Learned estimates of DFT results for materials that may not exist:

At the ML-r2SCAN+rVV10 with HSE06 band edges level, the cubic TbNiSb(110)/rhombohedral Bi₂Se₃(0001) interface (remark: 4f levels left out) shows a band offset VBM(film) − VBM(substrate) of 0.8 eV. At the ML-DFT (r2SCAN) level, monoclinic Ce₄TiO₄S₄ in C2/m shows a bulk modulus of 85 GPa. At the ML-r2SCAN+rVV10 level, a dilute Si dopant in rhombohedral antimony (Sb) in R3̄m shows a solution energy relative to the elemental solute of 0.7 eV. At the ML-DFT (r2SCAN) level, the point defect V_{S}[0] in monoclinic Ba₂TiS₄ in P2₁/c (in the sulfur-rich limit) shows an E_form of 4.0 eV. At the ML-DFT (r2SCAN) level, PdTe on GaAs(110) shows an interfacial energy γ of 0.6 J/m². At the ML-DFT (r2SCAN) level, melt-quenched amorphous La₂O₃–BaO–HfO₂ (48.1 mol% La₂O₃, 34.1 mol% BaO, 17.8 mol% HfO₂) (remark: a learned potential made the glass) shows an ε_s of 23. According to ML-DFT (r2SCAN), orthorhombic Ca₂NiAs₂ in Cmc2₁ has a formation energy of -1.0 eV atom⁻¹. According to ML-DFT (r2SCAN), La9In7O24 in P-1 (remark: without LO-TO splitting) has a highest Γ-point phonon frequency of 627 cm^-1. At the ML-DFT (r2SCAN) level, the (100) surface of tetragonal PrNiRhSn₂ in P4/nmm shows a r2SCAN-calculated adsorption energy E_ads for OH of -1.4 eV. At the ML-r2SCAN+U level, monoclinic Mg₃MnO₄ in C2/m (for T = 300 K) shows a lattice thermal conductivity without isotope scattering of 17 W/(m K). According to ML-DFT (r2SCAN), the Cu–Si antisite pair in tetragonal CuSi₂ in P4/mmm (charge: 0) has an E_f (close antisite pair) of 0.9 eV. According to ML-r2SCAN, quasi-harmonic to first order, rhombohedral BaHf₂CuAs₂P₂ in R3̄m has a r²SCAN orientation-averaged coefficient of linear thermal expansion at 300 K of 11 ppm/°C. According to ML-HSE06 with spin–orbit coupling, the ZnCdSe (Zn fraction 0.5)/Al₀.₉₃₇₅Ga₀.₀₆₂₅As₀.₆₈₇₅Sb₀.₃₁₂₅ interface on In₀.₂₅Al₀.₇₅As(001) (remark: this method failed a lab check) has a band offset CBM(second layer) − CBM(first layer) of 0.7 eV. At the ML-DFT (r2SCAN) level, melt-quenched amorphous Sc₀.₆₅Al₀.₂₄Si₀.₁₁O₁.₁₁N₀.₃ (remark: a learned potential made the glass) shows a formation energy per atom (ΔE_f) of -3.0 eV atom⁻¹. According to ML-DFT (r2SCAN), the (100) surface of triclinic Mg₆NiBi₂B₈C in P1 has a vacuum work function of 4.1 eV. At the ML-DFT (r2SCAN) level, Ca-doped Mo at 600 K shows a ΔG_seg at grain boundaries of -1.5 eV.